Rough figures, taken from calculations and perturbed at random

monoclinic HfO2 (space group P21/c), Sr on Hf's site next to interstitial H by approximate HSE06 -> binding energy (positive if they attract) (Sr_Hf(-2) + H_i(-1) → Sr_Hf–H_i(-3)) 0.06 eV